Surrogate-model predictions

- monoclinic HfO2 (P21/c), La on Hf's site next to interstitial N: estimated HSE06 hybrid DFT (remark: shallow levels aren't counted) transition level above valence band (+2/+1) 1.24 eV
- 4H-SiC, Pt_Si-O_i associate: ML-predicted HSE06 hybrid DFT (remark: shallow levels aren't counted) transition level above valence band (+1/0) 0.34 eV